Machine-learning estimates, not calculations

Ti₂GaN (0001) on AlN (0001)A by ML-r²SCAN+rVV10 (remark: this method failed a lab check: work of separation) → work of separation 4.46 J/m2
Ti (0001) on Sr₂Ge (100) by ML-r²SCAN+rVV10 (remark: this method failed a lab check: work of separation) → work of separation 1.54 J/m2
Ca (110) on body-centered cubic W (111) by ML-r²SCAN+rVV10 → work of separation 2.41 J/m2
Mo₃B₂ (110) on Ni₃N (10-11) by ML-r²SCAN+rVV10 → work of separation 5.43 J/m2